ML-HSE06 on a learned potential's paths gives Pb hopping between interstitial positions in Ac2PbS4 [I-42d] (ion charge: 1, path: the easiest) a migration barrier of 0.34 eV.

ML-HSE06 on a learned potential's paths predicts that migration of the Sr vacancy in HgSrF4 [Cmc21] (ion charge: 2, path: the easiest) has a migration barrier of 1.21 eV.

ML-HSE06 on a learned potential's paths gives Dy migration by the vacancy mechanism in Dy3TaO7 [Cmcm] (charge: 3, path: the easiest) a migration barrier of 2.35 eV.

ML-r2SCAN+rVV10 on a learned potential's paths gives migration of the O vacancy in C13H19NO7 [P21] (ion charge: 1, path: the easiest) a migration barrier of 0.95 eV.